{"formula": "FeTaGe", "sg": "Pnma, no. 62", "case": "(101)-oriented surface", "xc": "ML-r2SCAN", "work function φ [eV]": 4.3}
{"formula": "ordered LaGe0.5Si2.5", "sg": "P-3m1, no. 164", "case": "(01-12)-oriented surface", "xc": "ML-r²SCAN+rVV10", "work function φ [eV]": 3.9}
{"formula": "CrMgIrO6", "sg": "I41/amd", "case": "(106) surface", "xc": "ML-r2SCAN", "work function φ [eV]": 6.3}
{"formula": "Co3Si2", "sg": "Pmma, no. 51", "case": "(013)-oriented surface", "xc": "ML-r2SCAN", "work function φ [eV]": 4.8}